Surrogate-model predictions

compound; method; remark; work of separation [J m⁻²]
orthorhombic CaTiO₃(001) covered by tetragonal BaSrTi₂O₆(100) [perovskite (110)]; ML-r2SCAN+rVV10; -; 1.33
face-centered cubic Pd(111) covered by cubic LaPd₃(110); ML-r2SCAN+rVV10; -; 3.21
trigonal SrMg₂As₂(0001) covered by orthorhombic P(010); ML-r2SCAN+rVV10; -; 0.57
cubic GaAs(100) covered by cubic SrTiO₃(110); ML-r2SCAN+rVV10; -; 0.76
C49 ZrSi₂(001) covered by CsCl-type YAg(110); ML-r2SCAN+rVV10; -; 2.65
monoclinic GdNbO₄(110) covered by hexagonal Ta₅N₆(101̄0); ML-r2SCAN+rVV10; this method failed a lab check: work of separation; 2.12
monoclinic As₂Te₃(001) covered by CrB-type NiB(010); ML-r2SCAN+rVV10; this method failed a lab check: work of separation; 0.83
body-centered cubic Mo(100) covered by rutile-type IrO₂(101); ML-r2SCAN+rVV10; -; 4.59
Fm-3m VN(100) on P63/mcm Hf5Si3(0001); ML-r2SCAN+rVV10; -; 2.32
tetragonal KInTe₂(100) covered by cubic LiZn(111); ML-r2SCAN+rVV10; this method failed a lab check: work of separation; 0.74
cubic Laves phase LuIr₂(111) covered by cubic ZrMo₂(111); ML-r2SCAN+rVV10; -; 6.17
Co(0001) on SrSnO3(001) (orthorhombic perovskite structure); ML-r2SCAN+rVV10; this method failed a lab check: a work of adhesion's change between two substrates; 2.16
tetragonal Hf₂Si(211) covered by orthorhombic PdSi(101); ML-r2SCAN+rVV10; -; 3.23
hexagonal NiSb(101̄0) covered by tetragonal YSi₂(001); ML-r2SCAN+rVV10; -; 1.75
tetragonal V₃B₂(201) covered by hexagonal NbSi₂(101̄0); ML-r2SCAN+rVV10; -; 4.15
trigonal La₂O₂S(0001) covered by orthorhombic Cu₂SnTe₃(010); ML-r2SCAN+rVV10; this method failed a lab check: work of separation; 0.37
CsCl-type ErMg(100) covered by trigonal Ni₂In₃(101̄0); ML-r2SCAN+rVV10; -; 2.87
cubic LuPd(110) covered by hexagonal Ru₂B₃(101̄2); ML-r2SCAN+rVV10; -; 3.69
orthorhombic GdScO₃(100) covered by half-Heusler YPtSb(110); ML-r2SCAN+rVV10; -; 1.16
Ta(110) on V-ended V3Si(001) (A15 structure); ML-r2SCAN+rVV10; this method has passed no lab check, and failed one on pairs that react; 4.47
4H SiC(101̄0) covered by rhombohedral Bi(0001); ML-r2SCAN+rVV10; this method failed a lab check: work of separation; 1.23
tetragonal ScVO₄(100) covered by cubic PtAl(111); ML-r2SCAN+rVV10; this method failed a lab check: work of separation; 1.15
R-3m NaInS2(10-14) on P42/nmc HfO2(001); ML-r2SCAN+rVV10; -; 0.61
cubic LiI(111) covered by tetragonal NbPd₃(101); ML-r2SCAN+rVV10; this method failed a lab check: work of separation; 1.04
defect chalcopyrite ZnAl₂Te₄(100) covered by cubic LiI(100); ML-r2SCAN+rVV10; -; 0.18
orthorhombic GeF₂(011) covered by hexagonal MoP(101̄0); ML-r2SCAN+rVV10; this method failed a lab check: work of separation; 0.37
hexagonal Co(0001) covered by L12 Ni₃Si(110); ML-r2SCAN+rVV10; -; 4.15
hexagonal SrCuAs(101̄0) covered by hexagonal WN(101̄0); ML-r2SCAN+rVV10; this method failed a lab check: work of separation; 1.02
P63/mmc Ti2AlN(0001) on P63/mmc Hf(0001); ML-r2SCAN+rVV10; -; 4.23
Ba(110) on ZrO2(101) (tetragonal zirconia structure); ML-r2SCAN+rVV10; this method failed a lab check: a work of adhesion's change between two substrates; 0.96
tetragonal VNi₃(112) covered by tetragonal WSi₂(101); ML-r2SCAN+rVV10; -; 4.75
tetragonal ZnGa₂Se₄(001) covered by monoclinic InNbO₄(010); ML-r2SCAN+rVV10; -; 0.86